Output of a DFT surrogate.

At the ML-r²SCAN level, Mg2ZnIn3 (Cm) shows a P-wave velocity V$_{P}$ of 3.35 km/s.
At the ML-r2SCAN+rVV10 level, Bi2AlSe2BrF4 (P-1) shows a P-wave velocity V$_{P}$ of 3.45 km/s.
According to ML-r²SCAN, BaRhZn (P-6m2) has a P-wave velocity V$_{P}$ of 3.45 km/s.
According to ML-r²SCAN, SrMgF4 (P21/c) has a P-wave velocity V$_{P}$ of 5.47 km/s.
According to ML-r²SCAN, C$_{2}$H$_{4}$N$_{4}$O (P2$_{1}$/c, No. 14) has a P-wave velocity V$_{P}$ of 4.30 km/s.
According to ML-r²SCAN, YO$_{2}$H$_{2}$Fe (Fm$\bar{3}$m, No. 225) has a P-wave velocity V$_{P}$ of 7.18 km/s.
At the ML-r²SCAN level, Fe$_{5}$CuS$_{8}$ (F$\bar{4}$3m, No. 216) shows a P-wave velocity V$_{P}$ of 5.76 km/s.
According to ML-r²SCAN, Zn$_{2}$Cu$_{3}$Si (Cmmm, No. 65) has a P-wave velocity V$_{P}$ of 4.94 km/s.
According to ML-r²SCAN, GaNi$_{4}$Sc$_{2}$Si (P$\bar{3}$m1, No. 164) has a P-wave velocity V$_{P}$ of 6.03 km/s.
According to ML-r²SCAN, Mn$_{7}$Nb$_{9}$ (Pm$\bar{3}$m, No. 221) has a P-wave velocity V$_{P}$ of 6.26 km/s.
At the ML-r²SCAN level, Fe$_{5}$Ti$_{4}$Y (I$\bar{4}$3m, No. 217) shows a P-wave velocity V$_{P}$ of 5.08 km/s.
At the ML-r²SCAN level, Nb$_{2}$O (Pbcm, No. 57) shows a P-wave velocity V$_{P}$ of 6.67 km/s.